# Output of a DFT surrogate for possibly hypothetical materials (not first-principles results)

With ML-r2SCAN with HSE06 band edges, we obtain for a H interstitial (H<sub>i</sub>) in InHf<sub>2</sub>O<sub>4</sub>N in Cmcm (remark: further charges may be stable) a transition level ε(1+/0) measured from the VBM of 3.6 eV.
Calculations on the (11-20) Sr<sub>6</sub>Ca<sub>5</sub>Rh<sub>10</sub>Au surface in R-3 with ML-r²SCAN yield a vacuum work function of 2.5 eV.
Calculations on Si replacing Sb (Si<sub>Sb</sub>) in YSbO<sub>4</sub> in P-4m2 (in the growth that favours it most) with ML-r2SCAN with HSE06 band edges (remark: further charges may be stable) yield a formation energy (E<sub>F</sub> = E<sub>g</sub>/2) of 2.0 eV.
With ML-r2SCAN+rVV10, we obtain for Sn7Sb15Te9Pt14Rh2 in C2 a bulk modulus of 111 GPa.
With ML-HSE06, we obtain for YMgAgAs2 in I4/mmm a predicted E<sub>gap</sub> of 0.2 eV.
Calculations on SrMn2Co2Al2P2 in P4mm with ML-revTPSS yield a predicted E<sub>gap</sub> of 0.0 eV.
Calculations on amorphous SiO2/HfO2 with an oxide layer of 75% Eu and 25% Ce with ML-r²SCAN (remark: a learned potential made the glass; this method failed a lab check; the HfO2 is largely crystalline) yield a V<sub>t</sub> shift of -0.43 V.
Calculations on amorphous Sc39Y39Si22 oxide with ML-r²SCAN (remark: a learned potential made the glass) yield a formation energy per atom of -3.5 eV per atom.
Calculations on Nd replacing Hg (Nd<sub>Hg</sub>) in NaHg<sub>2</sub>GaS<sub>4</sub> in I-42m (in the growth that favours it most) with ML-r2SCAN with HSE06 band edges (remark: further charges may be stable) yield a formation energy (E<sub>F</sub> = E<sub>g</sub>/2) of 0.6 eV.
With ML-r²SCAN, we obtain for Gd<sub>2</sub>TaMnC<sub>4</sub> in P2/m an E<sub>form</sub> of -0.4 eV per atom.
Calculations on the (110) facet of SnF<sub>2</sub> (stannous fluoride) in Pnma (from the bulk band edges) with ML-HSE06 yield an ionization energy of 6.6 eV.
With ML-r2SCAN+rVV10, we obtain for a-Ge<sub>58</sub>Sb<sub>4</sub>Se<sub>19</sub>Te<sub>19</sub> (remark: a learned potential made the glass) a mass per unit volume of 5.2 g cm⁻³.
With ML-RPBE, we obtain for the (201) La<sub>2</sub>Ga<sub>4</sub>Al<sub>3</sub> surface in Cmce a DFT-RPBE adsorption energy E<sub>ads</sub> of N of -0.8 eV.
With ML-r2SCAN+U, we obtain for MnIn<sub>2</sub>O<sub>5</sub> in Pnma an E<sub>form</sub> of -1.9 eV per atom.
Calculations on InAlAs<sub>2</sub> (001) with a ZrNi<sub>2</sub>Si<sub>2</sub> overlayer with ML-r²SCAN yield an interface energy E<sub>int</sub> of 0.9 J m⁻².
Calculations on MnSiS<sub>4</sub> in P3m1 with ML-r2SCAN+rVV10 yield an electron effective mass of 0.9 m0.
Calculations on Er<sub>2</sub>CdS<sub>4</sub> in Pnma with ML-r²SCAN yield an electron effective mass of 0.7 m0.
With ML-r²SCAN, we obtain for Sr2PtGe2 in C2/m a ħω_p of 2.9 eV.
With ML-r2SCAN and r2SCAN+rVV10, we obtain for HgBe2Te3 in Fdd2 a static dielectric constant ε<sub>0</sub> of 12.
With ML-r²SCAN, we obtain for Fe<sub>59</sub>Co<sub>22</sub>Zr<sub>19</sub> metallic glass (remark: a learned potential made the glass; the modulus is about 15% above a fully relaxed glass's) an elastic modulus (E) of 128 GPa.
With ML-HSE06, we obtain for SrBe<sub>4</sub>SnO<sub>7</sub> in P-1 a predicted E<sub>gap</sub> of 5.8 eV.
Calculations on the (100) surface of Ni11Pt20Ti4Ag4Zn3 in Cmmm with ML-r²SCAN yield a C adsorption energy (r2SCAN) of 3.5 eV.
Calculations on Gd<sub>5</sub>NiCu<sub>4</sub> in P4/mmm with ML-r²SCAN yield a modulus of elasticity in shear of 32 GPa.
With ML-r2SCANh, we obtain for AuZn<sub>2</sub>AlSe<sub>4</sub> in I-42m an electronic dielectric constant of 6.6.
Calculations on Fe<sub>17</sub>V<sub>2</sub>O<sub>4</sub>(AsO<sub>4</sub>)<sub>11</sub> in P1 with ML-r2SCAN+U yield an E<sub>form</sub> of -1.6 eV per atom.
Calculations on SrMoSN<sub>2</sub> in P1 with ML-r²SCAN yield a static dielectric constant ε<sub>0</sub> of 21.
Calculations on amorphous 95HfO<sub>2</sub>–5PbO (mol%) with ML-r2SCAN+rVV10 (remark: a learned potential made the glass) yield a formation energy per atom of -3.7 eV per atom.
With an ML model of a dielectric-dependent hybrid with spin–orbit coupling, we obtain for β-Al0.75In0.5Ga0.75O3/β-Al1.5In0.5O3 on β-Al0.5Ga1.5O3(001) (remark: this method failed a lab check) a conduction band offset of the second layer with respect to the first layer of 0.8 eV.
With ML-r2SCAN+rVV10, we obtain for Sb<sub>2</sub>S<sub>3</sub> (100) on an AgAlTe<sub>2</sub> (110) substrate (remark: this method failed a lab check) a work of interfacial separation of 0.3 J m⁻².
Calculations on ZnSnNb<sub>2</sub>O<sub>8</sub> in P2 with ML-r2SCANh yield a static dielectric constant ε<sub>0</sub> of 23.
Calculations on O migration by the vacancy mechanism in SrCaGe2O6 in P21/c (charge: -2, path: the easiest) with ML-HSE06 on a learned potential's paths yield a migration barrier of 0.7 eV.
With ML-r²SCAN, we obtain for Cu<sub>3</sub>TaO<sub>4</sub> in I-4 a static dielectric constant ε<sub>0</sub> of 11.